All values below are estimates from a machine-learned model of what the named method would give, not calculations or measurements. Some random noise has been added.

Property: association energy (neutral defects, positive = bound); system: a Ga-site vacancy neighboring a Ta interstitial in GaSb (gallium antimonide); ML-predicted HSE06 value: 2.25 eV.
The ML-predicted HSE06 result for the Eb (positive means attraction) for neutral defects of an interstitial C atom paired with Hf-site Mn in ZrHfO4 (Pc, #7, ordered alloy structure) is 3.8 eV.
Method: ML-predicted r²SCAN+rVV10; property: work of adhesion (energy per area to part the interface into relaxed surfaces, leaving the impurity where the energy is lower); structure: WC-terminated W₂C(110) (ζ-Fe2N type) covered first with Si at a dose of 1.1e15 cm^-2 and then with TiN(001) (remark: this method has passed no lab check, and failed one on pairs that react); value: 0.8 J m⁻².
Property: binding energy (neutral pair from neutral constituents, > 0 is attractive); system: substitutional arsenic on the boron site complexed with a nickel interstitial in h-BN; ML-predicted HSE06 value: 2.12 eV.
Density functional theory with ML-predicted HSE06 puts the association energy (positive if bound) for neutral defects for the Cd–Co complex (Cd_Si–Coᵢ) in silicon-I at about 1.8 eV.
According to ML-predicted r2SCAN, the work of separation after relaxation for Sc(0001) on TaN-terminated Ta₂N(112̄1) (ε-Fe2N type) with 5.9 atoms of F per square nanometre between them (remark: not checked against measurements) equals 2.5 J m⁻².
Based on ML-predicted HSE06, the E_bind (positive if bound) for neutral defects for a C dopant on a N site paired with the Na interstitial in sinoite (disilicon dinitride oxide) is estimated at 5.1 eV.
Question: For the S-on-Si substitution at the interface that Si(111) forms with HfGe (remark: an idealized interface), what is the segregation energy per atom (most stable interface position minus a position inside the semiconductor) in ML-predicted r2SCAN? Answer: about -2.6 eV.
For the relaxed work of separation of the Zn(0001)-on-AlF₃(011̄2) (rhombohedral trifluoride type) interface carrying H impurities at 1.2e15 cm⁻² (remark: this method failed a lab check: a work of adhesion's change between two substrates), ML-predicted r²SCAN+rVV10 yields 0.4 J m⁻².
Note on the (Hfᵢ–C_Zr) defect complex in baddeleyite (ZrO₂): binding energy of the complex (isolated defects minus complex) for neutral defects with ML-predicted HSE06 is 4.12 eV.
The interfacial dopant segregation energy for a single Ag interstitial sitting between the Pd (fcc) film and the Si(110) surface (remark: an idealized interface), according to ML-predicted r2SCAN, is -2.6 eV.
